- SrGe2 (P-3m1), (01-11) surface: ML-DFT-r2SCAN WF 3.6 eV
- CuAgZn2 (I-4m2), (001) surface: ML-DFT-PBEsol WF 4.3 eV
- LiCaTa2Au (I4/mmm), (100) surface: ML-DFT-r2SCAN WF 3.2 eV
- Er2AlGa (P4/mmm), (110) surface: ML-DFT-r2SCAN WF 3.6 eV
- Ge5Ir3O (P63/mcm), (11-22) surface: ML-DFT-r2SCAN WF 4.7 eV
- Ga2W6N9 (P-62m, #189), (10-10) slab: ML-DFT-r2SCAN WF 4.7 eV
- Ba2Ca3Ag20Sb10 (P21/m), (100) surface: ML-DFT-r2SCAN WF 3.9 eV
- YbRhGaGe (Pnma, #62), (001) slab: ML-DFT-r2SCAN WF 3.6 eV
- RbY2S3 (P-3m1), (01-12) surface: ML-r²SCAN+rVV10 WF 2.2 eV
- Nb14PdPt (Cmmm), (100) surface: ML-DFT-r2SCAN WF 4.5 eV
- Ba2Zr5AgPt5 (I4), (130) surface: ML-DFT-r2SCAN WF 3.1 eV
- Mg2In3GePtRh2 (R3m, #160), (0001) slab: ML-DFT-r2SCAN WF 4.1 eV
- Sr4Ga2SbRu3 (Pmc21, #26), (110) slab: ML-DFT-r2SCAN WF 2.5 eV
- PrPdZn (P63/mmc, #194), (10-12) slab: ML-DFT-r2SCAN WF 3.2 eV
- Gd8Ir7RuO8 (P-43m), (110) surface: ML-DFT-r2SCAN WF 3.1 eV
- Ti5RhPd4 (P4/mmm, #123), (112) slab: ML-DFT-r2SCAN WF 4.0 eV